ML estimates for real and hypothetical materials:

| Formula | Symmetry | Theory | Remark | Top optical phonon [cm⁻¹] |
|---|---|---|---|---|
| CuZnF4 | I4/mcm | ML-r2SCAN meta-GGA | without LO-TO splitting | 537 |
| Mg2FeNbO6 | R3 | ML-r2SCAN+U | without LO-TO splitting | 769 |
| SrPtAs2O5 | Cm | ML-r2SCAN meta-GGA | without LO-TO splitting | 825 |
| Zn2CrTaO6 | P63/mmc | ML-r2SCAN meta-GGA | without LO-TO splitting | 823 |
| RbMnAs | P4/nmm | ML-r2SCAN+rVV10 | without LO-TO splitting | 222 |
| Cs7Ce3CrAg6Se13 | Imm2 | ML-r2SCAN+rVV10 | without LO-TO splitting | 238 |
| Mg4PtO5 | P2/m | ML-r2SCAN meta-GGA | without LO-TO splitting | 643 |
| KHoF4 | Pm | ML-r2SCAN0 | without LO-TO splitting | 476 |